Formula & Symmetry & Case & Functional & Remark & Result \\
\hline
Fe4NdB4 & P4_2/n & (231)-oriented surface & ML-r2SCAN+rVV10 & - & surface energy 2.42 J/m² \\
RhTe–ZnS (110) interface & - & - & ML-r²SCAN & - & interface energy 0.78 J/m² \\
LiMnTiF$_{6}$ & No. 150 & - & ML-HSE & - & electronic permittivity 2.25 \\
CdBeSiS$_{4}$ & No. 82 & S monovacancy & ML-r2SCAN+rVV10 with HSE06 band edges & further charges may be stable & transition level above valence band (+1/0) 1.44 eV \\
Be4BSb3PtO12 & P-1 & at 300 K & ML-r²SCAN & - & isotopically pure lattice thermal conductivity 5.0 W/(m K) \\
nitrogen in titanium at 900 K & - & - & ML-r²SCAN & - & free energy of segregation to grain boundaries -0.04 eV \\
TaB–InGaAs$_{2}$ (110) interface & - & - & ML-r2SCAN with HSE06 band edges & this method failed a lab check & electron barrier -0.16 eV \\
Sc$_{4}$RhCu$_{2}$Zn & No. 166 & - & ML-r²SCAN & - & estimated band gap 0.00 eV \\
(1-10)-oriented AlAsO$_{4}$·H$_{2}$O surface & No. 2 & from the bulk band edges & ML-r²SCAN & - & ionization potential 8.25 eV \\
amorphous C$_{51}$Si$_{31}$H$_{18}$ (density 2.327 g/cm³) & - & - & ML-r2SCAN+rVV10 & a learned potential made the glass & Young's modulus 189 GPa \\
crystalline MoScN$_{2}$ on a ZrO$_{2}$ substrate, interfacial oxygen 7 nm⁻² & - & - & ML-r²SCAN & a learned potential made the glass & unrelaxed work of separation 3.72 J/m² \\
ZrTeSe bilayer & - & - & ML-r2SCAN+rVV10 & this method failed a lab check & work of separation 0.295 J/m² \\
Y$_{4}$ScCr$_{35}$Co$_{7}$ & No. 65 & - & ML-r²SCAN & - & estimated band gap 0.00 eV \\
C$_{18}$H$_{12}$N$_{6}$O$_{4}$Zn & No. 5 & - & ML-r²SCAN & - & estimated band gap 3.39 eV \\
YBi$_{3}$O$_{6}$ & No. 72 & O self-interstitial & ML-r2SCAN with HSE06 band edges & further charges may be stable & transition level above valence band (0/-1) 0.91 eV \\
Zn$_{6}$Bi$_{3}$Sb$_{5}$N$_{14}$ & No. 151 & - & ML-r2SCAN+rVV10 & - & estimated band gap 0.58 eV \\
VGaB$_{2}$Ir & No. 58 & - & ML-r2SCAN, quasi-harmonic to first order & - & mean linear thermal expansion at 300 K by r2SCAN 8.2 10⁻⁶/K \\
Si$_{0.8}$Zr$_{0.2}$O$_{2}$–Ge interface & - & - & ML-r2SCAN with hybrid band edges & a learned potential made the glass; this method failed a lab check & electron barrier 3.98 eV \\
amorphous (SiO$_{2}$)$_{0.7}$(ZnO)$_{0.22}$(ZrO$_{2}$)$_{0.08}$ & - & - & ML-r²SCAN & a learned potential made the glass & static dielectric constant 5.87 \\
(102)-oriented Ag$_{2}$HgGeSe$_{4}$ surface & No. 82 & - & ML-r2SCAN+rVV10 & - & ionization potential 5.64 eV \\
Bi$_{6}$TeO$_{12}$ & No. 148 & Cl replacing O, under the most favorable growth conditions for the defect & ML-r2SCAN+rVV10 with HSE06 band edges & further charges may be stable & formation energy with Fermi level in mid gap 2.05 eV \\
Ba$_{3}$MgIr$_{2}$O$_{9}$ & No. 15 & neutral Ba monovacancy, under barium-rich conditions & ML-r²SCAN & - & formation energy 7.59 eV \\
DyNb$_{4}$Co$_{5}$NiBi$_{6}$ & No. 162 & - & ML-HSE & - & electronic permittivity 20.4 \\
TiIrPdCu & No. 216 & - & ML-r²SCAN & - & plasma frequency 3.39 eV \\